Estimates for ideal, clean interfaces

hexagonal Ni$_{3}$N(10$\bar{1}$1)/cubic YZn(111) by ML-predicted r2SCAN+rVV10 => W$_{sep}$ 4.17 J/m^2
I4/mmm Gd2BiO2(001) on P-4m2 Ga2AsP(100) [zincblende (110)] by ML-predicted r2SCAN+rVV10 (remark: this method failed a lab check: work of separation) => W$_{sep}$ 1.88 J/m^2
W(100) (Im$\bar{3}$m)/monoclinic NbSe$_{3}$(001) by ML-predicted r2SCAN+rVV10 => W$_{sep}$ 2.84 J/m^2
MoB(112)/Rh(001) interface by ML-predicted r2SCAN+rVV10 (remark: this method has passed no lab check, and failed one on pairs that react) => W$_{sep}$ 4.94 J/m^2
cubic TbN(100)/orthorhombic CoAsS(010) by ML-predicted r2SCAN+rVV10 => W$_{sep}$ 1.18 J/m^2
cubic SrF$_{2}$(111)/orthorhombic Sc$_{2}$Te$_{3}$(001) by ML-predicted r2SCAN+rVV10 => W$_{sep}$ 0.57 J/m^2
cubic Au(100)/cubic SrHg(110) by ML-predicted r2SCAN+rVV10 => W$_{sep}$ 2.29 J/m^2
Fd-3m Si(111) on F-43m GaP(111)B by ML-predicted r2SCAN+rVV10 => W$_{sep}$ 2.26 J/m^2
cubic Co(100)/cubic Pd$_{13}$Te$_{3}$(100) by ML-predicted r2SCAN+rVV10 => W$_{sep}$ 3.28 J/m^2
tetragonal TiAl$_{3}$(001)/orthorhombic W$_{2}$C(010) by ML-predicted r2SCAN+rVV10 => W$_{sep}$ 4.5 J/m^2
cubic K(100)/trigonal SrMg$_{2}$As$_{2}$(0001) by ML-predicted r2SCAN+rVV10 (remark: this method failed a lab check: work of separation) => W$_{sep}$ 0.35 J/m^2
cubic BP(100)/monoclinic Ag$_{2}$SiS$_{3}$(001) by ML-predicted r2SCAN+rVV10 => W$_{sep}$ 1.95 J/m^2